Machine-learning estimates, not calculations

## thorium monoselenide (100) on top of platinum(111)
ML-predicted r²SCAN+rVV10 results
work of separation (WoS): 3.9 J/m²

## SrBi2O4(100) on top of Cu2ZnSiTe4(110)
ML-predicted r²SCAN+rVV10 results
work of separation (WoS): 0.45 J/m²